Estimated by a model fitted to DFT

* rhombohedral TaLiO3 (R3c, rhombohedral), Fe_i diffusion, net charge 0: surrogate r²SCAN migration barrier 0.87 eV
* 4H-SiC (P63mc), Al on C's site next to interstitial F: ML-HSE (remark: shallow levels aren't counted) (0/-) level relative to the valence band maximum 1.6 eV